Formula; Symmetry; System; Theory; Remark; Result
Hf2Zr2Os2ScPtSb4; No. 25; (100)-oriented surface; ML-DFT (r2SCAN); -; work function 3.94 eV
Zn6CdTe4Se2S; No. 9; -; ML-DFT (r2SCAN); -; predicted band gap 1.58 eV
RbAs4O6At; P6/mmm; -; ML-r²SCAN+rVV10; -; predicted band gap 2.76 eV
glassy SiCN:H (13 at.% Si, 59 at.% C, 9 at.% N and 19 at.% H, 2.760 g/cm3); -; -; ML-r²SCAN+rVV10; a learned potential made the glass; modulus of elasticity in tension 320 GPa
glassy Al–B–Zr–Ba–O (29.7 at.% Al, 5.5 at.% B, 3.2 at.% Zr, 1.2 at.% Ba and 60.4 at.% O); -; -; ML-r²SCAN with HSE06's shift; "a learned potential made the glass; this method failed a lab check"; predicted optical band gap E_g from the Tauc plot 5.74 eV
LiTlFeS2; No. 12; -; ML-r²SCAN+rVV10; -; hole eff. mass 5.0 mₑ
Sn solute in Ag at 900 K; -; -; ML-DFT (r2SCAN); -; Gibbs free energy of grain boundary segregation -0.13 eV
I4/mmm Ca4Sb2O(001) on I4/mmm Sr3Ti2O7(001); -; -; ML-r²SCAN+rVV10; this method failed a lab check; work of separation per unit area 0.82 J/m²
RhAg4Cu5; P4/mmm; -; ML-DFT (r2SCAN); -; predicted band gap 0.00 eV
Be3Zn3P4; No. 25; (114)-oriented surface; ML-DFT (PBEsol); -; surface formation energy 0.59 J/m²
Cs2RbCd2Cl7; No. 139; -; ML-r²SCAN+rVV10; -; hole eff. mass 2.02 mₑ
LiBaBeO(BO3); P31c; -; ML-DFT (r2SCAN); -; E_f -2.80 eV/atom